Formula, Space group, System, Theory, Remark, Result
LiCaFeF6, P321, "lithium vacancy diffusion, ion charge: 1, path: the easiest", ML-r2SCAN+U on a learned potential's paths, -, migration barrier 0.73 eV
V13O31, P-6, (0001) face, ML-r²SCAN, -, surface energy 0.22 J/m²
chromium(III) arsenite, P2_13, -, "an ML model of a calculation of effective masses (r2SCAN on HSE06's structure, without spin-orbit coupling)", -, mean hole mass 8.1 mₑ
LiRaAs, P2_1, carbon incorporated on the arsenic sublattice, ML-r2SCAN+rVV10 with HSE06 band edges, further charges may be stable, transition level above valence band (0/-1) 0.91 eV
BeIn4Se7, C2, -, ML-HSEsol, without LO-TO splitting, highest zone-center phonon 509 cm⁻¹
tetragonal BaAl2Te4 (100) deposited on ε-Ni3N (10-11), -, -, ML-r2SCAN+rVV10, this method failed a lab check, work of separation 1.78 J/m²
orthorhombic YSi (111) deposited on triclinic CaGe2O5 (010), -, -, ML-r2SCAN+rVV10, this method failed a lab check, work of separation 1.67 J/m²
Ba10Ga5Si2Ni3, Amm2, (113) face, ML-r2SCAN+rVV10, -, work function 2.41 eV
"a-ZrO2–crystalline NbZrN2 interface, with 2 interfacial O atoms per nm²", -, -, ML-r²SCAN, a learned potential made the glass; this method failed a lab check, effective work function 3.95 eV
NaSbO3/Ba0.5Sr0.5Hf0.75Ti0.25O3 on Y0.5Bi0.5Ga0.25Lu0.75O3(001), -, -, an ML model of a dielectric-dependent hybrid + SOC, this method failed a lab check, hole barrier from the first layer into the second -0.34 eV
cubic LiBr (100) deposited on high-temperature BaGeO3 (001), -, -, ML-r2SCAN+rVV10, this method failed a lab check, work of separation 0.56 J/m²
CsYSiS4, P2_12_12_1, -, ML-r²SCAN, -, mean lattice thermal conductivity with one isotope of each element at 300 K by the Boltzmann equation in r2SCAN 0.95 W/(m K)
FrSmMo2O8, C2/c, -, ML-r²SCAN, -, electron effective mass 3.6 electron masses
Fd-3m MgSc2S4(100) on Fm-3m TmN(100), -, -, ML-r2SCAN+rVV10 with HSE06 band edges, 4f levels left out, valence offset (film less substrate) -1.67 eV
amorphous Si77Ni23 oxynitride with 37% N, -, -, ML-r²SCAN, a learned potential made the glass, static dielectric constant 6.68
a-Al2O3–crystalline Ta3Zr interface, -, -, ML-r²SCAN, a learned potential made the glass; this method failed a lab check, effective work function 3.83 eV
Ba6PuO8, Fm-3m, -, ML-HSE06, -, static dielectric constant 22.8
Tl (0001) bonded to SrF2 (110), -, -, ML-r2SCAN+rVV10 with HSE06 band edges, -, electron barrier 3.55 eV
GaAsSb (50% Sb)–In0.8125Al0.1875As0.875P0.125 heterointerface grown on InAs(110), -, -, ML-HSE06 + SOC, this method failed a lab check, hole barrier from the first layer into the second 0.53 eV
Rb6Ga6Sb7As2, Cc, -, ML-r2SCAN and r2SCAN+rVV10, -, electronic permittivity 9.6
ScPt5, P6/mmm, (11-22) face, ML-r²SCAN, -, work function 4.96 eV
Sc3Mg3Pd2Au, P-62m, -, ML-r²SCAN, -, formation energy -0.62 eV per atom
BeAu on Si (111), -, -, ML-r²SCAN, -, interface energy 0.65 J/m²
CuRhSiBr4, Imma, at 300 K, ML-r²SCAN, -, isotopically pure lattice thermal conductivity 1.59 W/(m K)
Ag2B2Te4SeS2, P2_1/c, -, ML-r²SCAN, -, shear modulus 11.5 GPa
Ba2YTi3O8, P4/mmm, -, ML-r2SCAN+U, without LO-TO splitting, highest zone-center phonon 679 cm⁻¹
Ag2InAlTe4, I-4, "Al vacancy, in the growth that favours it most", ML-r2SCAN+rVV10 with HSE06 band edges, further charges may be stable, formation energy with Fermi level in mid gap 1.40 eV
La5AlSi2O13, Pm, -, ML-r²SCAN, -, hole mass 5.2 m_e
amorphous Ge30Sb16Se54, -, -, an ML model of a learned potential, -, density 4.79 g/cm³
germanium carbide, P6_3mc, nitrogen incorporated on the carbon sublattice, ML-HSE06, further charges may be stable, transition level above valence band (+1/0) 2.64 eV
MnAg3, P4_2/mnm, -, ML-r²SCAN, -, predicted band gap 0.00 eV
Na2PtTe2, Cmc2_1, -, ML-r²SCAN, -, shear modulus 11.1 GPa